Estimates, from a fitted model

The ML-estimated heat of formation of CoCl3 (P321) takes the value -0.85 eV per atom.

The ML-estimated band gap of AgBiAs2S6 takes the value 1.30 eV.

The ML-estimated thermal conductivity of Sc2CuSe3S takes the value 4.21 W m⁻¹ K⁻¹.

The ML-estimated atomic volume of Cd3NbLa3Ge2O14 takes the value 13.43 Å³.

The ML-estimated static relative permittivity of Ca0.65Sr0.35MnO3 takes the value 32.4.

The ML-estimated band gap of BeLa10Ca3H6O22 takes the value 5.36 eV.

The ML-estimated heat of formation of Zr2Zn17 takes the value -0.24 eV per atom.

The ML-estimated band gap of Li2O6WZr takes the value 4.61 eV.